Output of a DFT surrogate for possibly hypothetical materials (not simulated directly)

Calculations on the cubic LaAlO3(110)/hexagonal WSe2(0001) heterojunction with ML-r2SCAN+rVV10 with HSE06 band edges yield a valence offset (film less substrate) of -2.3 eV.

With ML-r2SCAN+rVV10 with HSE06 band edges, we obtain for I-43d Bi4Ge3O12(100) on Pnma SrCaGe(001) a valence offset (film less substrate) of -3.0 eV.

Calculations on a neutral S vacancy in CsLiMnS2 (space group I-4m2) (S-rich) with ML-r2SCAN yield a formation energy of 4.5 eV.

Calculations on CdGe6Te7 (space group No. 160) with ML-r2SCAN+rVV10 yield a mean lattice thermal conductivity with one isotope of each element at 300 K by the Boltzmann equation in r2SCAN of 1.2 W/(m K).